Machine-learning estimates for known or invented materials

## Fe3GaSi2 in P4/mmm, (102) surface
ML-r²SCAN+rVV10 results
WF: 4.81 eV

## MgCuIn(100) in Pnma, #62
an ML model of the study of adsorption in HSE06+D4 (starting from r²SCAN's structures) results
ΔE_H* (HSE06+D4): -0.10 eV